Surrogate-model predictions

When diffusion of silicon-site cobalt via silicon vacancies in diamond-cubic silicon (charge state +2) is calculated with ML-r2SCAN, the migration barrier is 1.45 eV.